According to ML-DFT-r2SCAN, Bi and Pb on each other's sites in PbBiTe3 in R-3 (charge: 0) has a formation energy of a pair of neighbouring anti-site defects of -0.01 eV. According to ML-r²SCAN with HSE06 band edges, nickel germanide/diamond(001) (remark: this method failed a lab check) has an E_c − E_F at the interface of 4.57 eV. At the ML-DFT-r2SCAN level, tetragonal MgZr4N5 in I4/m shows a shear modulus μ of 168 GPa. At the ML-DFT-r2SCAN level, Y2NF3 in P-4m2 shows a high-frequency dielectric constant ε_∞ (r2SCAN) of 3.60.